WRh3 in contact with Ge (001) / ML-r2SCAN with HSE06 band edges (remark: this method failed a lab check) / ΦBn: 0.62 eV
V3Ir in contact with 3C-SiC (001) / ML-r2SCAN with HSE06 band edges (remark: this method failed a lab check) / ΦBn: 0.46 eV
RbTeF5 (Pnma) / ML-DFT (r2SCAN) / ion-clamped dielectric constant: 2.17
Pb2Bi2Po2S3 (P-3m1) / ML-DFT (r2SCAN) / B0: 31.8 GPa
Zr in contact with AlGaN2 (0001) / ML-DFT (r2SCAN) / interfacial energy σ: -2.94 J m-2
Nb6In2Ba4Ag3CsO24 (R3m, No. 160) / ML-PBEsol+U / ion-clamped dielectric constant: 5.68
Pb3Pd5Ge(0001) slab (P6_3/mcm, No. 193) / ML-DFT (r2SCAN) / electron work function: 4.22 eV
In0.1875Al0.125Ga0.6875As0.625P0.375/Sn heterostructure (substrate: Ge(110)) / ML-HSE06 + SOC (remark: this method failed a lab check) / conduction band offset of Sn with respect to In0.1875Al0.125Ga0.6875As0.625P0.375: -0.33 eV
Al2CuNaSi (I4/mmm, No. 139) / ML-DFT (r2SCAN) / predicted bandgap energy: 0.00 eV
BaIn(AsO4)2 (C2/m) / ML-DFT-PBEsol / B0: 49.8 GPa
Ga3MnSr (Pm-3m, No. 221) / ML-DFT (r2SCAN) / predicted bandgap energy: 0.00 eV
Pd2Ir2MgY(011) slab (Imm2, No. 44) / an ML model of the study of adsorption in HSE06 (starting from r2SCAN+rVV10's structures) / COOH adsorption energy (HSE06): -2.19 eV
BaO (100)/SiO2 (001) (P4_12_12) / ML-r2SCAN+rVV10 with HSE06 band edges / valence band offset of BaO with respect to SiO2: 2.88 eV
a-Al2O3/CdCa interface / ML-DFT (r2SCAN) (remark: a learned potential made the glass; this method failed a lab check) / effective work function (EWF): 3.30 eV
MgNi3O4 (Cmmm, No. 65), V(O), in the growth that favours it most / ML-r2SCAN with HSE06 band edges (remark: further charges may be stable) / midgap formation energy: 2.21 eV
Sr2CuSn3 (Fmmm), (101) surface / ML-DFT (r2SCAN) / surface formation energy: 0.67 J m-2
Ta7Mn7AlZnN4 (P4/mmm) / ML-DFT (r2SCAN) / predicted bandgap energy: 0.00 eV
VLi3Te (P2_13, No. 198) / ML-r2SCAN+rVV10 / enthalpy of formation: -0.42 eV/atom
Nb4PtIrCa2 (C2/c, No. 15) / ML-DFT (r2SCAN) / B0: 112 GPa
Ca0.5Sr0.5TiO3/La0.5Bi0.5In0.5Lu0.5O3 heterostructure (substrate: BiAl0.75Lu0.25O3(001)) / an ML model of a dielectric-dependent hybrid + SOC (remark: this method failed a lab check) / conduction band offset of La0.5Bi0.5In0.5Lu0.5O3 with respect to Sr0.5Ca0.5TiO3: 1.20 eV
a-Si0.71Sc0.29O1.641N0.143 / ML-DFT (r2SCAN) (remark: a learned potential made the glass) / predicted band gap including tail states: 3.70 eV
MgMoN2 (0001)/Ca2Ta2O7 (110) / ML-r2SCAN+rVV10 with HSE06 band edges / valence band offset of MgMoN2 with respect to Ca2Ta2O7: 3.11 eV
Nd2NiGa12 (R3) / ML-DFT (r2SCAN) / intraband plasma frequency: 3.20 eV
K3BS3 (P2_1/c, No. 14) / ML-r2SCAN and r2SCAN+rVV10 / ion-clamped dielectric constant: 3.22